ML-HSE06 with spin–orbit coupling gives Si0.8125Ge0.1875/Si0.3125Ge0.6875 on Si0.5Ge0.5(001) (remark: this method failed a lab check) a valence-band offset (Si0.8125Ge0.1875 minus Si0.3125Ge0.6875) of -0.37 eV. ML-HSE06 with spin–orbit coupling predicts that the In0.75Ga0.25As0.75Sb0.25–In0.75Al0.25As heterointerface, pseudomorphic on In0.5625Ga0.4375As(001) (remark: this method failed a lab check) has a valence-band offset (In0.75Ga0.25As0.75Sb0.25 minus In0.75Al0.25As) of 0.47 eV. ML-HSE06 with spin–orbit coupling predicts that the CdTe–In0.1875Ga0.8125Sb heterointerface, pseudomorphic on CdTe(110) (remark: this method failed a lab check) has a valence-band offset (CdTe minus In0.1875Ga0.8125Sb) of -0.83 eV. ML-HSE06 with spin–orbit coupling predicts that the Al0.625Ga0.375As0.5Sb0.5–Cd0.125Mg0.875S0.9375Se0.0625 heterointerface, pseudomorphic on InP(001) (remark: this method failed a lab check) has a valence-band offset (Al0.625Ga0.375As0.5Sb0.5 minus Cd0.125Mg0.875S0.9375Se0.0625) of 2.28 eV. ML-HSE06 with spin–orbit coupling predicts that the Si0.15625Ge0.84375–Si0.9375Sn0.0625 heterointerface, pseudomorphic on Si0.75Ge0.25(001) (remark: this method failed a lab check) has a valence-band offset (Si0.15625Ge0.84375 minus Si0.9375Sn0.0625) of 0.63 eV. ML-HSE06 with spin–orbit coupling predicts that In0.125Al0.3125Ga0.5625As/GaAs0.6875P0.3125 on InP(001) (remark: this method failed a lab check) has a valence-band offset (In0.125Al0.3125Ga0.5625As minus GaAs0.6875P0.3125) of -0.16 eV. ML-HSE06 with spin–orbit coupling predicts that the GaAs0.125Sb0.875–Al0.5625Ga0.4375As0.25Sb0.75 heterointerface, pseudomorphic on In0.75Al0.25As(001) (remark: this method failed a lab check) has a valence-band offset (GaAs0.125Sb0.875 minus Al0.5625Ga0.4375As0.25Sb0.75) of 0.35 eV. ML-HSE06 with spin–orbit coupling predicts that the Si0.34375Ge0.65625–GaAs0.9375P0.0625 heterointerface, pseudomorphic on GaAs(001) (remark: this method failed a lab check) has a valence-band offset (Si0.34375Ge0.65625 minus GaAs0.9375P0.0625) of 0.33 eV. ML-HSE06 with spin–orbit coupling predicts that In0.5Ga0.5Sb/InP0.5625Sb0.4375 on GaSb(001) (remark: this method failed a lab check) has a valence-band offset (In0.5Ga0.5Sb minus InP0.5625Sb0.4375) of 0.52 eV. ML-HSE06 with spin–orbit coupling predicts that the AlSb–Al0.4375Ga0.5625As0.5Sb0.5 heterointerface, pseudomorphic on InP(001) (remark: this method failed a lab check) has a valence-band offset (AlSb minus Al0.4375Ga0.5625As0.5Sb0.5) of 0.23 eV. ML-HSE06 with spin–orbit coupling gives the Ga0.375Al0.625P–Si heterointerface, pseudomorphic on Si0.875Sn0.125(001) (remark: this method failed a lab check) a valence-band offset (Ga0.375Al0.625P minus Si) of -0.48 eV. ML-HSE06 with spin–orbit coupling predicts that the AlAs0.625P0.375–GaP0.75Sb0.25 heterointerface, pseudomorphic on GaP(001) (remark: this method failed a lab check) has a valence-band offset (AlAs0.625P0.375 minus GaP0.75Sb0.25) of -0.92 eV. ML-HSE06 with spin–orbit coupling predicts that the Zn0.6875Cd0.3125Se–In0.75Al0.25Sb heterointerface, pseudomorphic on GaSb(001) (remark: this method failed a lab check) has a valence-band offset (Zn0.6875Cd0.3125Se minus In0.75Al0.25Sb) of -1.39 eV. ML-HSE06 with spin–orbit coupling predicts that the GaN–In0.3125Al0.6875N heterointerface, pseudomorphic on AlN(0001) (remark: this method failed a lab check) has a valence-band offset (GaN minus In0.3125Al0.6875N) of -0.04 eV. ML-HSE06 with spin–orbit coupling predicts that GaAs0.375Sb0.625/In0.75Al0.25As0.125P0.875 on InP(001) (remark: this method failed a lab check) has a valence-band offset (GaAs0.375Sb0.625 minus In0.75Al0.25As0.125P0.875) of 0.96 eV. ML-HSE06 with spin–orbit coupling gives the Al0.5Ga0.5P–In0.6875Al0.3125P heterointerface, pseudomorphic on GaAs(001) (remark: this method failed a lab check) a valence-band offset (Al0.5Ga0.5P minus In0.6875Al0.3125P) of -0.02 eV. ML-HSE06 with spin–orbit coupling predicts that the In0.25Ga0.75P0.1875Sb0.8125–In0.25Al0.75As0.1875Sb0.8125 heterointerface, pseudomorphic on In0.1875Al0.8125Sb(001) (remark: this method failed a lab check) has a valence-band offset (In0.25Ga0.75P0.1875Sb0.8125 minus In0.25Al0.75As0.1875Sb0.8125) of 0.36 eV. ML-HSE06 with spin–orbit coupling gives the GaAs0.4375P0.5625–Al0.25Ga0.75As0.625P0.375 heterointerface, pseudomorphic on GaAs(001) (remark: this method failed a lab check) a valence-band offset (GaAs0.4375P0.5625 minus Al0.25Ga0.75As0.625P0.375) of 0.10 eV. ML-HSE06 with spin–orbit coupling predicts that the ZnO–Mg0.0625Cd0.0625Zn0.875O heterointerface, pseudomorphic on Al0.5625Ga0.4375N(0001) (remark: this method failed a lab check) has a valence-band offset (ZnO minus Mg0.0625Cd0.0625Zn0.875O) of 0.01 eV. ML-HSE06 with spin–orbit coupling gives the GaAs0.125P0.875–AlAs0.6875P0.3125 heterointerface, pseudomorphic on AlAs(001) (remark: this method failed a lab check) a valence-band offset (GaAs0.125P0.875 minus AlAs0.6875P0.3125) of 0.45 eV. ML-HSE06 with spin–orbit coupling gives the AlP0.8125Sb0.1875–GaAs0.3125Sb0.6875 heterointerface, pseudomorphic on InP(001) (remark: this method failed a lab check) a valence-band offset (AlP0.8125Sb0.1875 minus GaAs0.3125Sb0.6875) of -0.86 eV. ML-HSE06 with spin–orbit coupling gives the In0.9375Ga0.0625As0.25P0.75–Al0.375Ga0.625As0.9375Sb0.0625 heterointerface, pseudomorphic on GaAs(001) (remark: this method failed a lab check) a valence-band offset (In0.9375Ga0.0625As0.25P0.75 minus Al0.375Ga0.625As0.9375Sb0.0625) of -0.05 eV. ML-HSE06 with spin–orbit coupling predicts that the MgTe–Hg0.5Zn0.0625Cd0.4375Te heterointerface, pseudomorphic on CdTe(110) (remark: this method failed a lab check) has a valence-band offset (MgTe minus Hg0.5Zn0.0625Cd0.4375Te) of -0.93 eV. ML-HSE06 with spin–orbit coupling predicts that the In0.125Ga0.875N–In0.1875Al0.5Ga0.3125N heterointerface, pseudomorphic on ZnO(0001) (remark: this method failed a lab check) has a valence-band offset (In0.125Ga0.875N minus In0.1875Al0.5Ga0.3125N) of 0.23 eV. ML-HSE06 with spin–orbit coupling gives the Zn0.0625Cd0.9375Se0.9375Te0.0625–In0.5625Al0.4375As0.875Sb0.125 heterointerface, pseudomorphic on InP(001) (remark: this method failed a lab check) a valence-band offset (Zn0.0625Cd0.9375Se0.9375Te0.0625 minus In0.5625Al0.4375As0.875Sb0.125) of -0.63 eV. ML-HSE06 with spin–orbit coupling predicts that the Si0.28125Ge0.71875–Si0.78125Ge0.15625Sn0.0625 heterointerface, pseudomorphic on Si0.25Ge0.75(001) (remark: this method failed a lab check) has a valence-band offset (Si0.28125Ge0.71875 minus Si0.78125Ge0.15625Sn0.0625) of 0.24 eV. ML-HSE06 with spin–orbit coupling gives the Si0.46875Ge0.53125–Si0.8125Ge0.1875 heterointerface, pseudomorphic on Si0.25Ge0.75(110) (remark: this method failed a lab check) a valence-band offset (Si0.46875Ge0.53125 minus Si0.8125Ge0.1875) of 0.18 eV. ML-HSE06 with spin–orbit coupling gives the GaAs0.6875Sb0.3125–InP0.625Sb0.375 heterointerface, pseudomorphic on AlSb(110) (remark: this method failed a lab check) a valence-band offset (GaAs0.6875Sb0.3125 minus InP0.625Sb0.375) of 0.29 eV. ML-HSE06 with spin–orbit coupling predicts that the ZnSe–Al0.625Ga0.375As0.6875P0.3125 heterointerface, pseudomorphic on Zn0.375Cd0.625Se(001) (remark: this method failed a lab check) has a valence-band offset (ZnSe minus Al0.625Ga0.375As0.6875P0.3125) of -0.50 eV. ML-HSE06 with spin–orbit coupling gives the Si0.15625Ge0.84375–Si heterointerface, pseudomorphic on Si0.875Ge0.125(001) (remark: this method failed a lab check) a valence-band offset (Si0.15625Ge0.84375 minus Si) of 0.84 eV. ML-HSE06 with spin–orbit coupling predicts that the Al0.5Ga0.5N–In0.125Al0.375Ga0.5N heterointerface, pseudomorphic on In0.25Ga0.75N(10−10) (remark: this method failed a lab check) has a valence-band offset (Al0.5Ga0.5N minus In0.125Al0.375Ga0.5N) of -0.08 eV. ML-HSE06 with spin–orbit coupling predicts that the In0.0625Ga0.9375As–In0.75Al0.25P heterointerface, pseudomorphic on Al0.5Ga0.5As(001) (remark: this method failed a lab check) has a valence-band offset (In0.0625Ga0.9375As minus In0.75Al0.25P) of 0.54 eV.